Estimates for ideal, clean interfaces

estimated r2SCAN+rVV10 gives the rhombohedral Ti$_5$Al$_2$C$_3$(0001)/cubic NiAl(111) interface a work of separation of 4.32 J/m². estimated r2SCAN+rVV10 predicts that the face-centered cubic Al(111)/trigonal GaPO$_4$(10$\bar{1}$2) interface (remark: this method failed a lab check: work of separation) has a work of separation of 1.66 J/m².